orthorhombic Mg3AsN in #62 / ML-r2SCAN shifted to the HSE06 gap / real part of the complex refractive index at 589 nm 3.15
monoclinic Cs3KSnO4 in #14 / ML-r2SCAN shifted to the HSE06 gap / real part of the complex refractive index at 589 nm 1.78
trigonal Li2BaCaSb2 in #164 / ML-r2SCAN+rVV10 shifted to the HSE06 gap / real part of the complex refractive index at 589 nm 3.92
cubic Tl2CaZnF6 in #225 / ML-r2SCAN+U shifted to the HSE06 gap / real part of the complex refractive index at 589 nm 1.78
monoclinic Ba2LiMnCu14O11 in #14 / ML-r2SCAN+U shifted to the HSE06 gap / real part of the complex refractive index at 589 nm 2.62
TlCuHoS3 in Cmcm / ML-r2SCAN shifted to the HSE06 gap / real part of the complex refractive index at 589 nm 2.88
tetragonal CsZn4P3 in #123 / ML-r2SCAN+rVV10 shifted to the HSE06 gap / real part of the complex refractive index at 589 nm 3.24
Ga4Si4O13 in P-1 / ML-r2SCAN+U shifted to the HSE06 gap / real part of the complex refractive index at 589 nm 1.76
CdBe4Se4S in Imm2 / ML-r2SCAN shifted to the HSE06 gap / real part of the complex refractive index at 589 nm 2.45
WMnSn2O7 in P1 / ML-r2SCAN+U shifted to the HSE06 gap / real part of the complex refractive index at 589 nm 2.50
cubic K3TaTe4 in #217 / ML-r2SCAN+rVV10 shifted to the HSE06 gap / real part of the complex refractive index at 589 nm 2.98
cubic Tl2CaNiF6 in #225 / ML-r2SCAN+U shifted to the HSE06 gap / real part of the complex refractive index at 589 nm 1.79
monoclinic Cs3Al2P3 in #11 / ML-r2SCAN+rVV10 shifted to the HSE06 gap / real part of the complex refractive index at 589 nm 2.78
K2BNpO6 in Fm-3m / ML-r2SCAN shifted to the HSE06 gap + SOC / real part of the complex refractive index at 589 nm 2.06
orthorhombic MnIn2IO8 in #65 / ML-r2SCAN shifted to the HSE06 gap / real part of the complex refractive index at 589 nm 2.09
Mn2Ti3Nb(CO4)6 in R3 / ML-r2SCAN+U shifted to the HSE06 gap / real part of the complex refractive index at 589 nm 1.93
monoclinic Na4ZnWO6 in #5 / ML-r2SCAN shifted to the HSE06 gap / real part of the complex refractive index at 589 nm 1.96
SrNd2Sm2Si3O13 in C2/m / ML-r2SCAN shifted to the HSE06 gap / real part of the complex refractive index at 589 nm 1.83
tetragonal Sr3As2O6 in #139 / ML-r2SCAN shifted to the HSE06 gap / real part of the complex refractive index at 589 nm 2.13
rhombohedral Mg5TeS4 in #160 / ML-r2SCAN+rVV10 shifted to the HSE06 gap / real part of the complex refractive index at 589 nm 2.16
orthorhombic RbCs4Br5 in #71 / ML-r2SCAN+rVV10 shifted to the HSE06 gap / real part of the complex refractive index at 589 nm 1.64
monoclinic Hg2TeCl6 in #14 / ML-r2SCAN+rVV10 shifted to the HSE06 gap / real part of the complex refractive index at 589 nm 2.29
triclinic KCu2AuSeS in #2 / ML-r2SCAN+rVV10 shifted to the HSE06 gap / real part of the complex refractive index at 589 nm 2.96
Cs2Na2Sn7OsO15 in P21/c / ML-r2SCAN shifted to the HSE06 gap / real part of the complex refractive index at 589 nm 2.11